At the ML-r²SCAN level, amorphous tantalum silicon oxide (Si/(Ta+Si) = 0.29) (remark: a learned potential made the glass) shows an estimated electronic gap counting tail states of 3.79 eV.